Rough figures, taken from calculations and perturbed at random

## silicon, Bi-on-Si substitution directly beside a single H interstitial
approximate HSE06 results
remark: at or just beyond a band edge in HSE06
energy of the +2/0 transition above the valence band top: -0.38 eV

## α-Al2O3, Ga atom at an interstitial site, q = +3
approximate r2SCAN results
migration barrier (in all three dimensions): 2.57 eV

## monoclinic ZrO2, complex of the Ge_Zr substitutional defect and Ca substituting for Zr at nearest-neighbour separation
approximate HSE06 results
defect-pair binding energy for Ca_Zr(-2) + Ge_Zr(0) → Ca_Zr–Ge_Zr(-2): 0.32 eV

## monoclinic HfO2, Mg_Hf-Y_Hf pair
approximate HSE06 results
complex binding energy for total charge -3: -0.3 eV

## 4H-SiC (P63mc), phosphorus atom occupying a carbon site paired with interstitial hydrogen
approximate HSE06 results
binding energy (positive if they attract) (Fermi level at mid-gap): 0.48 eV

## In0.5Ga0.5As, with In and Ga in alternate (001) planes (the real alloy is mostly random), V_As-V_In complex
approximate HSE06 results
E(+1/0) − E_VBM: 0.32 eV

## wurtzite AlN, nearest-neighbour configuration of the Zr-on-Al substitution and Ge occupying one Al site
approximate HSE06 results
binding energy (positive if they attract) (Fermi level at mid-gap): -0.33 eV